Estimated by a model fitted to DFT

compound  symmetry  system  functional  result
HfO2  Pca2_1  Al atom occupying a Hf lattice site next to a Br atom occupying an O lattice site  surrogate HSE06  Eb (Fermi level at the host's own trapped hole's level, positive means attraction) 1.37 eV
alpha-Al2O3  -  Si atom occupying an Al lattice site next to a Mn interstitial defect  ML-HSE06  Eb (Fermi energy at mid-gap, positive means attraction) -0.13 eV
Si  -  O substitutional next to a P substitutional  estimated HSE06  Eb (O_Si^- + P_Si^+ + e⁻ -> (O_Si-P_Si)^-, positive means attraction) 1.75 eV
beta-Ga2O3  C2/m  Fe on Ga's site next to interstitial Ni  ML-HSE06  Eb (Fe_Ga^0 + Ni_i^+ -> (Fe_Ga-Ni_i)^+, positive means attraction) 0.3 eV
wurtzite AlN  P63mc  I on N's site next to I on N's site  ML-estimated HSE06  Eb (Fermi energy at the conduction band edge, positive means attraction) 0.28 eV
2H-WSe2  P6_3/mmc  Cd atom occupying a W lattice site next to a Te atom occupying a Se lattice site  estimated HSE06  Eb (Cd_W^3- + Te_Se^0 -> (Cd_W-Te_Se)^3-, positive means attraction) 0.02 eV
diamond-cubic Ge  Fd-3m  interstitial Co next to interstitial H  ML-HSE06  Eb (Co_i^+ + H_i^- -> (Co_i-H_i)^0, positive means attraction) 0.98 eV
4H-SiC  -  Cl atom occupying a Si lattice site next to a F interstitial defect  ML-estimated HSE06  Eb (Fermi energy at the conduction band edge, positive means attraction) 0.72 eV
monoclinic ZrO2  P21/c  interstitial N next to interstitial N  ML-predicted HSE06  Eb (N_i^- + N_i^- -> (N_i-N_i)^2-, positive means attraction) 0.62 eV
InGaZnO4  P2/m  Cd atom occupying an In lattice site next to a Sn atom occupying a Ga lattice site, an ordered alloy  surrogate HSE06  Eb (neutral defects, positive means attraction) 2.75 eV
GaN  -  Cl atom occupying a N lattice site next to a H interstitial defect  ML-HSE06  Eb (Cl_N^2+ + H_i^- -> (Cl_N-H_i)^+, positive means attraction) 1.7 eV
C  Fd-3m  N substitutional next to a Cu interstitial defect  surrogate HSE06  Eb (Fermi energy at mid-gap, positive means attraction) 1.52 eV